# A fitted model's guesses for possibly hypothetical materials

ML-DFT (r2SCAN) run on TiP4O12 (C2/c) finished: effective hole mass = 9.7 m_e
ML-r2SCAN with HSE06's shift run on amorphous Al68Hf17Y15 oxide (remark: a learned potential made the glass; this method failed a lab check) finished: predicted Tauc gap energy E_T = 5.89 eV